Values estimated by a neural network for known or invented materials (not first-principles results):

At the ML-r2SCAN+rVV10 level, a-Si–N–H (45 at.% Si, 24 at.% N and 31 at.% H, density 2.791 g/cm³) (remark: a learned potential made the glass) shows a formation energy per atom (E_form) of -0.24 eV atom⁻¹.
At the ML-r2SCAN+rVV10 level, a-Ti0.51Hf0.49O2 (remark: a learned potential made the glass) shows a formation energy per atom (E_form) of -3.52 eV atom⁻¹.
At the ML-r2SCAN+rVV10 level, a-ZrOxNy (N/(N+O) = 0.77) (remark: a learned potential made the glass) shows a formation energy per atom (E_form) of -2.15 eV atom⁻¹.
At the ML-DFT-r2SCAN level, amorphous Zr51Cu43Ni6 (remark: a learned potential made the glass) shows a formation energy per atom (E_form) of -0.08 eV atom⁻¹.